Surrogate-model predictions

The O vacancy adjacent to one Si atom in place of a host O atom in tetragonal rutile SnO2 was studied in ML-predicted HSE06 (remark: shallow levels aren't counted), where its ε(+6/+4) above the valence band maximum equals 0.97 eV.
Within estimated HSE06, a nearest-neighbor pair of a potassium atom at an interstitial site and a vacancy on the silicon site in α-quartz SiO2 (remark: shallow levels aren't counted) is found to have a transition level for -2/-3 relative to the VBM of 5.34 eV.
A complex of a missing Hf atom and an O atom at an interstitial site in HfO2 (space group Pca21) was studied in surrogate HSE06 (remark: shallow levels aren't counted), where its 0/-2 charge-state transition energy above the VBM equals 1.88 eV.
A vacancy left by a missing N atom as a nearest neighbour of Cl at an interstitial site in wurtzite GaN (space group P63mc) was studied in surrogate HSE06 (remark: shallow levels aren't counted), where its E(+1/0) − E_VBM equals 2.09 eV.
Zr occupying one Hf site adjacent to an interstitial H atom in hafnon, HfSiO4 was studied in ML-predicted HSE06 (remark: shallow levels aren't counted), where its thermodynamic +1/-1 level above the valence band equals 4.62 eV.
Within estimated HSE06, the B_Hf-Y_Hf pair in HfZrO4 (space group Pc) (an ordered alloy) (remark: shallow levels aren't counted) is found to have a +1/0 ionization level above the VBM of 0.69 eV.
A nearest-neighbor pair of an extra, interstitial Mn atom and C at an As site in cubic BAs was studied in ML-HSE06 (remark: shallow levels aren't counted), where its energy of the 0/-1 transition above the valence band top equals 1.79 eV.
A complex of substitutional beryllium on the silicon sublattice and palladium in place of one silicon atom in 4H-SiC was studied in estimated HSE06 (remark: shallow levels aren't counted), where its 0/-1 charge-state transition energy above the VBM equals 0.7 eV.
Within ML-HSE06, the Ba_Si-Mn_i pair in β-Si3N4 (remark: shallow levels aren't counted) is found to have a location of ε(+2/+1) above the valence band edge of 1.02 eV.
Sulfur in place of one oxygen atom next to a missing oxygen atom in rhombohedral LaAlO3 was studied in ML-predicted HSE06 (remark: shallow levels aren't counted), where its +8/+6 ionization level above the VBM equals 0.2 eV.
Within ML-predicted HSE06, the O-on-Zr substitution directly beside the Cu_i defect in ZrSiO4 (space group I41/amd) (remark: shallow levels aren't counted) is found to have a thermodynamic charge transition level (-2/-3) from the valence band of 4.86 eV.
The N vacancy and a vacancy left by a missing N atom side by side in wurtzite AlN was studied in estimated HSE06 (remark: shallow levels aren't counted), where its transition level for -1/-2 relative to the VBM equals 5.06 eV.
The Al-on-Ti substitution adjacent to one Cr atom in an interstitial position in anatase (TiO2) was studied in ML-predicted HSE06 (remark: shallow levels aren't counted), where its position of the +1/0 level above the VBM equals 2.87 eV.
A silver atom occupying a zirconium site beside silver on the zirconium site in monoclinic ZrO2 was studied in estimated HSE06 (remark: shallow levels aren't counted), where its -4/-5 level, VBM-referenced equals 2.66 eV.
Within estimated HSE06, W occupying one In site adjacent to a single Fe atom replacing Ga in crystalline InGaZnO4, with Ga and Zn ordered in rows (remark: shallow levels aren't counted) is found to have a +1/0 ionization level above the VBM of 2.85 eV.
Within estimated HSE06, Zr at a site normally held by Al paired with Hf substituting for Al at nearest-neighbour distance in theta-Al2O3 (remark: shallow levels aren't counted) is found to have a +1/0 ionization level above the VBM of 4.88 eV.